Predictions of a model fitted to DFT for real and hypothetical materials:

ML-DFT-HSE06 run on AgZn2AlS4 (silver zinc aluminum sulfide) (I-42m, tetragonal), Li_Zn defect (remark: further charges may be stable) finished: E_CBM - E(0/−) = 2.77 eV
ML-DFT-HSE06 run on ordered BeSn0.5Ge0.5As2 (I-4, tetragonal), Al_Sn defect (remark: further charges may be stable) finished: E_CBM - E(0/−) = 1.18 eV